Formula  Symmetry  System  Theory  Remark  Result
monoclinic TiSb2O7  Cc, #9  temperature: 300 K  ML-DFT (r2SCAN)  -  isotopically pure κph 10.4 W/mK
1L antimonene on a NbN(100) electrode  -  -  ML-r2SCAN+rVV10  -  unrelaxed separation energy per unit area 1.39 J/m²
cubic SrGe3O7(1 1 1) surface  Pa-3, #205  from the bulk band edges  ML-DFT (r2SCAN)  -  valence band maximum below the vacuum level 7.36 eV
1L Bi2Te3 on a Tl(10-10) electrode  -  -  ML-r2SCAN+rVV10  -  unrelaxed separation energy per unit area 0.45 J/m²
Au host with Ni solute at T = 450 K  -  -  ML-DFT (r2SCAN)  -  free energy of grain boundary segregation -0.15 eV
P4/nmm BiOF(001) on R-3m Sb2SiTe4(0001)  -  -  ML-r2SCAN+rVV10 with HSE06 band edges  -  VBO (BiOF relative to Sb2SiTe4) -2.94 eV
orthorhombic Sc4Cu3AgO8  Pmma, #51  -  ML-hybrid DFT (HSE06)  -  predicted energy band gap 3.30 eV
MgScVO4  C2/m  Mg vacancy, in the growth that favours it most  ML-r2SCAN with HSE06 band edges  further charges may be stable  ΔHf (EF = E_VBM + Eg/2) 1.30 eV
ZnCdSe (Zn content 87.5%)/GaAs heterojunction on a (110) GaAs substrate  -  -  ML-HSE06+SOC  this method failed a lab check  CBO (GaAs relative to Zn0.875Cd0.125Se) 0.03 eV
V4Ir  I4/m  (100) surface  ML-DFT (r2SCAN)  -  E_vac − EF 4.02 eV
VIrZn2  F-43m  -  ML-hybrid DFT (HSE06)  -  electronic dielectric constant 25.8
NaCa2Al2(PO4)2(OH)F4·2H2O  P21/m  at 300 K  ML-DFT (r2SCAN)  -  isotopically pure κph 2.89 W/mK
crystalline La3Ni on amorphous ZrO2 with 4.5 O/nm² between them  -  -  ML-DFT (r2SCAN)  a learned potential made the glass  unrelaxed interfacial separation energy per unit area 4.26 J/m²
tetragonal Be3BaSe4  I-42m, #121  neutral selenium monovacancy (V(Se)), under selenium-rich conditions  ML-DFT (r2SCAN)  -  formation energy 4.07 eV
Al3O3N  R-3m  O vacancy  ML-r2SCAN with HSE06 band edges  further charges may be stable  (+/0) thermodynamic transition level above the valence band edge 2.58 eV
tetragonal ZnSc4N3  P-42m, #111  neutral nitrogen monovacancy (V(N)), under nitrogen-rich conditions  ML-DFT (r2SCAN)  -  formation energy 4.59 eV